# ML estimates for possibly hypothetical materials

- Cs3NdCr3O12 (cesium neodymium chromium oxide) in C2/c: ML-r2SCAN meta-GGA formation energy -2.3 eV/atom
- amorphous 57La2O3-43Ta2O5 (mol%): ML-r2SCAN+rVV10 (remark: a learned potential made the glass) density 7.1 g/cm³
- Ba6MgIn in I4/mmm: ML-r2SCAN meta-GGA plasma frequency 1.9 eV
- MgAl2Se4 (magnesium aluminum selenide) in C2/m, substitutional As impurity at the Se site, growth conditions most conducive to defect formation: ML-r2SCAN+rVV10 with HSE06 band edges (remark: further charges may be stable) formation energy with Fermi level in mid gap 0.8 eV